Machine-learning estimates, not calculations

HfO2, Ag(i) in the 0 charge state, monoclinic by ML-estimated r2SCAN → migration energy 2.15 eV